Surrogate-model predictions

Within ML-estimated HSE06 hybrid DFT, Sn substituting for In neighboring Y substituting for In in InGaZnO4 (indium gallium zinc oxide) (space group P2/m) (ordered alloy) is found to have a binding energy (positive if they attract) (Fermi level at mid-gap) of 0.04 eV. Na at an interstitial site neighboring Na at an interstitial site in α-quartz silicon dioxide was studied in estimated HSE06 hybrid DFT, where its binding energy (positive if they attract) (Fermi level at the valence band's top) equals -1.08 eV. Within ML-HSE06 hybrid DFT, As substituting for In neighboring N substituting for P in zinc-blende indium(III) phosphide (space group F-43m) is found to have a binding energy (positive if they attract) (As_In(0) + N_P(0) → As_In–N_P(0)) of 0.62 eV. Within surrogate HSE06 hybrid DFT, Na substituting for Ca neighboring Si substituting for F in α-calcium difluoride is found to have a binding energy (positive if they attract) (Na_Ca(0) + Si_F(+5) → Na_Ca–Si_F(+5)) of 2.09 eV. Within surrogate HSE06 hybrid DFT, N substituting for O neighboring Be at an interstitial site in β-gallia (space group C2/m) is found to have a binding energy (positive if they attract) (N_O(+1) + Be_i(+2) → N_O–Be_i(+3)) of -0.57 eV. Nb substituting for Zr neighboring W substituting for Zr in monoclinic zirconium oxide (space group P2_1/c) was studied in surrogate HSE06 hybrid DFT, where its binding energy (positive if they attract) (Nb_Zr(-1) + W_Zr(-1) → Nb_Zr–W_Zr(-2)) equals -0.08 eV. Zn substituting for La neighboring a vacancy on the Al sublattice in rhombohedral lanthanum aluminum oxide (space group R-3c) was studied in ML-HSE06 hybrid DFT, where its binding energy (positive if they attract) (Zn_La(-1) + v_Al(-1) → Zn_La–v_Al(-2)) equals 0.55 eV. Within ML-estimated HSE06 hybrid DFT, Cl substituting for O neighboring P substituting for O in zircon-type hafnium orthosilicate is found to have a binding energy (positive if they attract) (Cl_O(+1) + P_O(-1) → Cl_O–P_O(0)) of 0.79 eV. Sc substituting for Zr neighboring a vacancy on the O sublattice in HfZrO4 (hafnium zirconate) (space group Pc) (ordered alloy) was studied in estimated HSE06 hybrid DFT, where its binding energy (positive if they attract) (Sc_Zr(-1) + v_O(+2) → Sc_Zr–v_O(+1)) equals 0.74 eV. Within ML-predicted HSE06 hybrid DFT, Mo substituting for Ga neighboring O substituting for As in zinc-blende gallium(III) arsenide (space group F-43m) is found to have a binding energy (positive if they attract) (Mo_Ga(+1) + O_As(+1) → Mo_Ga–O_As(+2)) of 0.33 eV. Within ML-predicted HSE06 hybrid DFT, P on Hf's site next to interstitial Mn in monoclinic HfO2 (space group P21/c) is found to have a binding energy (positive if they attract) (between neutral defects) of 1.91 eV. Cl substituting for Si neighboring vanadium substituting for Si in 4H-carborundum (space group P6_3mc) was studied in ML-predicted HSE06 hybrid DFT, where its binding energy (positive if they attract) (between neutral defects) equals 1.17 eV. Within surrogate HSE06 hybrid DFT, As substituting for N neighboring Ni at an interstitial site in wurtzite aluminium nitride is found to have a binding energy (positive if they attract) (As_N(+1) + Ni_i(+1) → As_N–Ni_i(+2)) of 0.67 eV. Within ML-predicted HSE06 hybrid DFT, In on W's site next to interstitial H in 2H-WSe2 (space group P63/mmc) is found to have a binding energy (positive if they attract) (Fermi level at the valence band's top) of 0.47 eV. An Al substitutional neighboring a Na substitutional in c-elemental silicon was studied in surrogate HSE06 hybrid DFT, where its binding energy (positive if they attract) (Fermi level at mid-gap) equals 0.83 eV. Within ML-HSE06 hybrid DFT, K substituting for Cd neighboring F at an interstitial site in cubic cadmium(II) telluride is found to have a binding energy (positive if they attract) (between neutral defects) of 0.87 eV. Within ML-HSE06 hybrid DFT, Ag on Al's site next to Ca on Al's site in α-Al2O3 (space group R-3c) is found to have a binding energy (positive if they attract) (Ag_Al(-2) + Ca_Al(-1) → Ag_Al–Ca_Al(-3)) of -0.68 eV. Cl on N's site next to interstitial H in h-BN (space group P63/mmc) was studied in ML-predicted HSE06 hybrid DFT, where its binding energy (positive if they attract) (between neutral defects) equals 3.83 eV. An As-on-B antisite defect neighboring Hf substituting for B in zinc-blende boron monoarsenide was studied in ML-HSE06 hybrid DFT, where its binding energy (positive if they attract) (As_B(+2) + Hf_B(+1) → As_B–Hf_B(+3)) equals -0.79 eV. Within surrogate HSE06 hybrid DFT, As substituting for Zn neighboring Se substituting for O in wurtzite zinc(II) oxide is found to have a binding energy (positive if they attract) (Fermi level at the valence band's top) of -0.23 eV. Within ML-estimated HSE06 hybrid DFT, P substituting for Zr neighboring Y substituting for Zr in zircon (ZrSiO4) is found to have a binding energy (positive if they attract) (P_Zr(+1) + Y_Zr(0) → P_Zr–Y_Zr(+1)) of 0.71 eV. Within ML-HSE06 hybrid DFT, Bi on Ge's site next to Co on Ge's site in diamond-cubic Ge (space group Fd-3m) is found to have a binding energy (positive if they attract) (Bi_Ge(+1) + Co_Ge(0) → Bi_Ge–Co_Ge(+1)) of 0.26 eV. Ge substituting for Cu neighboring P substituting for O in cuprite dicopper oxide was studied in ML-HSE06 hybrid DFT, where its binding energy (positive if they attract) (Fermi level at the valence band's top) equals 0.52 eV. Mg substituting for Y neighboring an O self-interstitial in C-type yttrium(III) oxide was studied in ML-HSE06 hybrid DFT, where its binding energy (positive if they attract) (Mg_Y(-1) + O_i(-2) → Mg_Y–O_i(-3)) equals -0.43 eV. Si substituting for Sn neighboring a vacancy on the O sublattice in rutile stannic oxide was studied in ML-HSE06 hybrid DFT, where its binding energy (positive if they attract) (Si_Sn(0) + v_O(0) → Si_Sn–v_O(0)) equals 0.13 eV. Within ML-predicted HSE06 hybrid DFT, Fe at an interstitial site neighboring N at an interstitial site in bixbyite indium sesquioxide is found to have a binding energy (positive if they attract) (Fe_i(+2) + N_i(+1) → Fe_i–N_i(+3)) of -0.05 eV. O substituting for Ge neighboring S substituting for Si in zinc-blende SiGe (ordered alloy) was studied in ML-HSE06 hybrid DFT, where its binding energy (positive if they attract) (O_Ge(0) + S_Si(0) → O_Ge–S_Si(0)) equals 2.29 eV. C substituting for O neighboring S substituting for O in quartz-type germanium oxide was studied in surrogate HSE06 hybrid DFT, where its binding energy (positive if they attract) (Fermi level at mid-gap) equals 1.04 eV. A C self-interstitial neighboring F at an interstitial site in cubic diamond (carbon) was studied in ML-estimated HSE06 hybrid DFT, where its binding energy (positive if they attract) (Fermi level at the valence band's top) equals 3.06 eV. C substituting for N neighboring Re substituting for Ga in α-gallium(III) nitride was studied in ML-estimated HSE06 hybrid DFT, where its binding energy (positive if they attract) (C_N(-1) + Re_Ga(+2) → C_N–Re_Ga(+1)) equals 1.74 eV.